Machine-learning estimates, not calculations

We ran estimated r2SCAN+rVV10 on P6/mmm NbB2(0001) on C2/m Nb6C5(11-1) and found that its interfacial work of separation is 4.23 J/m2.
When a 3C-Ag(110)/orthorhombic disilicon dinitride oxide (100) junction is calculated with estimated r2SCAN+rVV10 (remark: this method failed a lab check: work of separation), the interfacial work of separation is 1.74 J/m2.
When a face-centered cubic rhodium(100)/orthorhombic cobalt digermanide (201) junction is calculated with estimated r2SCAN+rVV10, the interfacial work of separation is 4.2 J/m2.
When Pnnm CrB4(101) on P4/mmm NbIr(110) is calculated with estimated r2SCAN+rVV10, the interfacial work of separation is 5.36 J/m2.
When AgMg(110) on NaF(001) (rock salt structure) is calculated with estimated r2SCAN+rVV10 (remark: this method failed a lab check: a work of adhesion's change between two substrates), the interfacial work of separation is 0.42 J/m2.
When Fm-3m Li2O(111) on Fddd RuGa2(001) is calculated with estimated r2SCAN+rVV10, the interfacial work of separation is 0.74 J/m2.
We ran estimated r2SCAN+rVV10 on a cubic beryllium sulfide (110)/orthorhombic Sr₃Sn₂O₇(100) junction and found that its interfacial work of separation is 0.41 J/m2.
When a monoclinic Pd₇Se₂(001)/matlockite-type calcium hydride bromide (001) junction is calculated with estimated r2SCAN+rVV10 (remark: this method failed a lab check: work of separation), the interfacial work of separation is 0.42 J/m2.
We ran estimated r2SCAN+rVV10 on a chalcopyrite copper aluminum ditelluride (110)/orthorhombic barium magnesium fluoride (010) junction and found that its interfacial work of separation is 0.52 J/m2.
We ran estimated r2SCAN+rVV10 on tin(100)/baryte-type barium sulfate (100) (remark: this method failed a lab check: a work of adhesion's change between two substrates) and found that its interfacial work of separation is 0.37 J/m2.
When an orthorhombic Nb₃B₄(001)/polar orthorhombic zirconia(100) junction is calculated with estimated r2SCAN+rVV10 (remark: this method failed a lab check: work of separation), the interfacial work of separation is 2.5 J/m2.
We ran estimated r2SCAN+rVV10 on a tetragonal barium orthoplumbate (001)/cubic silver hexafluoroantimonate (100) junction and found that its interfacial work of separation is 0.97 J/m2.
When a cubic V₃Ge(100)/cubic rubidium auride (110) junction is calculated with estimated r2SCAN+rVV10 (remark: this method failed a lab check: work of separation), the interfacial work of separation is 1.32 J/m2.
When Cmcm Nb2B3(111) on Pmmn TaNi3(010) is calculated with estimated r2SCAN+rVV10, the interfacial work of separation is 4.48 J/m2.
When a cubic SrMg(110)/B3 beryllium telluride (110) junction is calculated with estimated r2SCAN+rVV10 (remark: this method failed a lab check: work of separation), the interfacial work of separation is 1.06 J/m2.
We ran estimated r2SCAN+rVV10 on Nb(110) on YOF(0001) (rhombohedral oxyfluoride structure) (remark: this method failed a lab check: a work of adhesion's change between two substrates) and found that its interfacial work of separation is 0.65 J/m2.
We ran estimated r2SCAN+rVV10 on a cubic SrMg(100)/cubic germanium(110) junction (remark: this method failed a lab check: work of separation) and found that its interfacial work of separation is 1.98 J/m2.
When an orthorhombic iridium monosilicide (010)/rhombohedral boron subarsenide (0001) junction is calculated with estimated r2SCAN+rVV10 (remark: this method failed a lab check: work of separation), the interfacial work of separation is 3.96 J/m2.
We ran estimated r2SCAN+rVV10 on I4/mmm La2BiO2(103) on F-43m InSb(110) (remark: this method failed a lab check: work of separation) and found that its interfacial work of separation is 0.63 J/m2.
We ran estimated r2SCAN+rVV10 on a hexagonal Hf₅Si₃(0001)/cubic MgPd(111) junction and found that its interfacial work of separation is 4.13 J/m2.
We ran estimated r2SCAN+rVV10 on Pm-3m RuAl(100) on P63/mcm Y5Ge3(10-10) and found that its interfacial work of separation is 4.42 J/m2.
We ran estimated r2SCAN+rVV10 on a ζ-Fe2N-type divanadium carbide (111)/tetragonal iron platinum (101) junction and found that its interfacial work of separation is 3.84 J/m2.
We ran estimated r2SCAN+rVV10 on a tetragonal InGaAs₂(100) [zincblende (110)]/pyrite-type platinum diarsenide (100) junction and found that its interfacial work of separation is 1.34 J/m2.
We ran estimated r2SCAN+rVV10 on a cubic ytterbium(100)/hexagonal close-packed osmium(101̄0) junction and found that its interfacial work of separation is 3.35 J/m2.
We ran estimated r2SCAN+rVV10 on a rhombohedral molybdenum diboride (101̄1)/cubic LaPd₃(100) junction and found that its interfacial work of separation is 3.64 J/m2.
We ran estimated r2SCAN+rVV10 on Pm-3m CoGa(110) on Fm-3m MgSe(100) (remark: this method failed a lab check: work of separation) and found that its interfacial work of separation is 0.71 J/m2.
We ran estimated r2SCAN+rVV10 on an orthorhombic BiTi₈O₇(010)/orthorhombic AgCu₂PS₄(010) junction (remark: this method failed a lab check: work of separation) and found that its interfacial work of separation is 1.12 J/m2.
When a cubic MgAu(110)/titanium dioxide (101) (I4₁/amd) junction is calculated with estimated r2SCAN+rVV10 (remark: this method failed a lab check: work of separation), the interfacial work of separation is 0.98 J/m2.
We ran estimated r2SCAN+rVV10 on a tetragonal Y₂BiO₂(101)/tetragonal molybdenum disilicide (110) junction and found that its interfacial work of separation is 1.34 J/m2.
We ran estimated r2SCAN+rVV10 on a tetragonal tantalum arsenide (103)/cubic rubidium selenide (110) junction (remark: this method failed a lab check: work of separation) and found that its interfacial work of separation is 0.68 J/m2.
When a ζ-Fe2N-type ditungsten carbide (101)/cubic Nb₃Pt(111) junction is calculated with estimated r2SCAN+rVV10, the interfacial work of separation is 5.47 J/m2.
When a cubic iron rhodium (100)/tetragonal germanium dioxide (100) junction is calculated with estimated r2SCAN+rVV10 (remark: this method failed a lab check: work of separation), the interfacial work of separation is 3.1 J/m2.